Output of a DFT surrogate for real and hypothetical materials

With an ML model of a dielectric-dependent hybrid+SOC, we obtain for β-Al0.75Ga1.25O3/β-Al0.75In0.25GaO3 on β-Ga2O3(010) (remark: this method failed a lab check) a conduction-band offset (β-Al0.75In0.25GaO3 minus β-Al0.75Ga1.25O3) of -0.3 eV. Calculations on the junction between PbHfO3 and BiScO3, pseudomorphic on LaInO3(001) with an ML model of a dielectric-dependent hybrid+SOC (remark: this method failed a lab check) yield a conduction-band offset (BiScO3 minus PbHfO3) of -0.2 eV. With an ML model of a dielectric-dependent hybrid+SOC, we obtain for the junction between β-In0.5Al0.5GaO3 and β-AlGaO3, pseudomorphic on β-Al0.5Ga1.5O3(001) (remark: this method failed a lab check) a conduction-band offset (β-AlGaO3 minus β-Al0.5In0.5GaO3) of 1.0 eV. With an ML model of a dielectric-dependent hybrid+SOC, we obtain for the junction between β-Al0.75In0.5Ga0.75O3 and β-Ga0.5Al1.5O3, pseudomorphic on β-Al0.5In0.5GaO3(010) (remark: this method failed a lab check) a conduction-band offset (β-Al1.5Ga0.5O3 minus β-Al0.75In0.5Ga0.75O3) of 1.3 eV. With an ML model of a dielectric-dependent hybrid+SOC, we obtain for the junction between YInO3 and PbSnO3, pseudomorphic on BaSnO3(001) (remark: this method failed a lab check) a conduction-band offset (PbSnO3 minus YInO3) of -1.1 eV. Calculations on the junction between Bi0.5La0.5ScO3 and BaSnO3, pseudomorphic on KTaO3(001) with an ML model of a dielectric-dependent hybrid+SOC (remark: this method failed a lab check) yield a conduction-band offset (BaSnO3 minus La0.5Bi0.5ScO3) of -1.8 eV. Calculations on the junction between β-AlGa0.75In0.25O3 and β-Ga1.75In0.25O3, pseudomorphic on β-Al0.25Ga1.75O3(−201) with an ML model of a dielectric-dependent hybrid+SOC (remark: this method failed a lab check) yield a conduction-band offset (β-In0.25Ga1.75O3 minus β-AlIn0.25Ga0.75O3) of -0.7 eV. With an ML model of a dielectric-dependent hybrid+SOC, we obtain for the junction between AgNbO3 and SrTi0.5Sn0.5O3, pseudomorphic on SrTiO3(001) (remark: this method failed a lab check) a conduction-band offset (SrSn0.5Ti0.5O3 minus AgNbO3) of 1.9 eV. With an ML model of a dielectric-dependent hybrid+SOC, we obtain for the junction between β-Ga1.5In0.5O3 and β-Al0.75In0.5Ga0.75O3, pseudomorphic on β-Al0.75In0.5Ga0.75O3(010) (remark: this method failed a lab check) a conduction-band offset (β-Al0.75In0.5Ga0.75O3 minus β-In0.5Ga1.5O3) of 0.5 eV. With an ML model of a dielectric-dependent hybrid+SOC, we obtain for the junction between SrSnO3 and BiLu0.75In0.25O3, pseudomorphic on BaSi0.5Ge0.5O3(001) (remark: this method failed a lab check) a conduction-band offset (BiIn0.25Lu0.75O3 minus SrSnO3) of 0.8 eV. With an ML model of a dielectric-dependent hybrid+SOC, we obtain for the junction between Pb0.5Sr0.5TiO3 and Sr0.5Pb0.5Zr0.5Ti0.5O3, pseudomorphic on CaTiO3(001) (remark: this method failed a lab check) a conduction-band offset (Sr0.5Pb0.5Zr0.5Ti0.5O3 minus Sr0.5Pb0.5TiO3) of 0.6 eV. With an ML model of a dielectric-dependent hybrid+SOC, we obtain for the junction between NaTaO3 and Pb0.5Sr0.5TiO3, pseudomorphic on YInO3(001) (remark: this method failed a lab check) a conduction-band offset (Sr0.5Pb0.5TiO3 minus NaTaO3) of -0.4 eV. Calculations on the junction between Pb0.5Ca0.5HfO3 and LaScO3, pseudomorphic on Sr0.5Pb0.5HfO3(001) with an ML model of a dielectric-dependent hybrid+SOC (remark: this method failed a lab check) yield a conduction-band offset (LaScO3 minus Ca0.5Pb0.5HfO3) of 0.7 eV. Calculations on β-Al0.25In0.25Ga1.5O3/β-Al1.25In0.5Ga0.25O3 on β-In0.75Ga1.25O3(001) with an ML model of a dielectric-dependent hybrid+SOC (remark: this method failed a lab check) yield a conduction-band offset (β-Al1.25In0.5Ga0.25O3 minus β-Al0.25In0.25Ga1.5O3) of 0.5 eV. Calculations on the junction between β-In0.5Al1.5O3 and β-AlGa0.5In0.5O3, pseudomorphic on β-Ga2O3(001) with an ML model of a dielectric-dependent hybrid+SOC (remark: this method failed a lab check) yield a conduction-band offset (β-AlIn0.5Ga0.5O3 minus β-Al1.5In0.5O3) of -0.7 eV. Calculations on the junction between YLuO3 and AgSb0.5Ta0.5O3, pseudomorphic on LaAlO3(001) with an ML model of a dielectric-dependent hybrid+SOC (remark: this method failed a lab check) yield a conduction-band offset (AgTa0.5Sb0.5O3 minus YLuO3) of -2.8 eV. With an ML model of a dielectric-dependent hybrid+SOC, we obtain for the junction between BaZrO3 and SrSn0.75Zr0.25O3, pseudomorphic on PbHfO3(001) (remark: this method failed a lab check) a conduction-band offset (SrZr0.25Sn0.75O3 minus BaZrO3) of -0.3 eV. With an ML model of a dielectric-dependent hybrid+SOC, we obtain for SrHf0.5Ti0.5O3/AgNb0.75Sb0.25O3 on LaScO3(001) (remark: this method failed a lab check) a conduction-band offset (AgNb0.75Sb0.25O3 minus SrHf0.5Ti0.5O3) of -1.4 eV. With an ML model of a dielectric-dependent hybrid+SOC, we obtain for the junction between Na0.5K0.5TaO3 and AgNbO3, pseudomorphic on LSAT(001) (remark: this method failed a lab check) a conduction-band offset (AgNbO3 minus K0.5Na0.5TaO3) of -0.8 eV. With an ML model of a dielectric-dependent hybrid+SOC, we obtain for AgNbO3/KNb0.75Sb0.25O3 on BiScO3(001) (remark: this method failed a lab check) a conduction-band offset (KNb0.75Sb0.25O3 minus AgNbO3) of 0.1 eV. With an ML model of a dielectric-dependent hybrid+SOC, we obtain for the junction between Ca0.5Ba0.5HfO3 and KNb0.5Ta0.5O3, pseudomorphic on KNbO3(001) (remark: this method failed a lab check) a conduction-band offset (KTa0.5Nb0.5O3 minus Ba0.5Ca0.5HfO3) of -2.4 eV. With an ML model of a dielectric-dependent hybrid+SOC, we obtain for the junction between Pb0.5Sr0.5TiO3 and NaSbO3, pseudomorphic on BiIn0.75Lu0.25O3(001) (remark: this method failed a lab check) a conduction-band offset (NaSbO3 minus Sr0.5Pb0.5TiO3) of -1.5 eV. With an ML model of a dielectric-dependent hybrid+SOC, we obtain for NaSbO3/LaAl0.5Ga0.5O3 on LSAT(001) (remark: this method failed a lab check) a conduction-band offset (LaAl0.5Ga0.5O3 minus NaSbO3) of 2.9 eV. With an ML model of a dielectric-dependent hybrid+SOC, we obtain for the junction between β-AlGa0.75In0.25O3 and β-Ga1.5In0.5O3, pseudomorphic on β-AlGaO3(010) (remark: this method failed a lab check) a conduction-band offset (β-In0.5Ga1.5O3 minus β-AlIn0.25Ga0.75O3) of -1.2 eV. Calculations on the junction between PbTiO3 and LaScO3, pseudomorphic on SrRuO3(001) with an ML model of a dielectric-dependent hybrid+SOC (remark: this method failed a lab check) yield a conduction-band offset (LaScO3 minus PbTiO3) of 2.8 eV. With an ML model of a dielectric-dependent hybrid+SOC, we obtain for the junction between PbSnO3 and Sr0.5Ba0.5TiO3, pseudomorphic on Sr0.5Ca0.5Zr0.75Ti0.25O3(001) (remark: this method failed a lab check) a conduction-band offset (Ba0.5Sr0.5TiO3 minus PbSnO3) of -0.1 eV. Calculations on the junction between AgTaO3 and PbTi0.5Zr0.5O3, pseudomorphic on Ba0.5Ca0.5SnO3(001) with an ML model of a dielectric-dependent hybrid+SOC (remark: this method failed a lab check) yield a conduction-band offset (PbZr0.5Ti0.5O3 minus AgTaO3) of 0.3 eV. With an ML model of a dielectric-dependent hybrid+SOC, we obtain for the junction between KNbO3 and SrHfO3, pseudomorphic on AgNbO3(001) (remark: this method failed a lab check) a conduction-band offset (SrHfO3 minus KNbO3) of 3.1 eV. With an ML model of a dielectric-dependent hybrid+SOC, we obtain for the junction between LaAlO3 and Ag0.5Na0.5TaO3, pseudomorphic on SrTiO3(001) (remark: this method failed a lab check) a conduction-band offset (Na0.5Ag0.5TaO3 minus LaAlO3) of -1.5 eV. With an ML model of a dielectric-dependent hybrid+SOC, we obtain for the junction between β-Ga1.75Al0.25O3 and β-Al0.75In0.5Ga0.75O3, pseudomorphic on β-Al1.5In0.25Ga0.25O3(001) (remark: this method failed a lab check) a conduction-band offset (β-Al0.75In0.5Ga0.75O3 minus β-Al0.25Ga1.75O3) of -0.2 eV. Calculations on the junction between β-Al1.5In0.25Ga0.25O3 and β-In0.25Al0.75GaO3, pseudomorphic on β-Al0.5Ga1.5O3(−201) with an ML model of a dielectric-dependent hybrid+SOC (remark: this method failed a lab check) yield a conduction-band offset (β-Al0.75In0.25GaO3 minus β-Al1.5In0.25Ga0.25O3) of -0.5 eV. Calculations on the junction between β-Ga1.25Al0.75O3 and β-Al1.25In0.25Ga0.5O3, pseudomorphic on β-In0.5Ga1.5O3(001) with an ML model of a dielectric-dependent hybrid+SOC (remark: this method failed a lab check) yield a conduction-band offset (β-Al1.25In0.25Ga0.5O3 minus β-Al0.75Ga1.25O3) of 0.1 eV.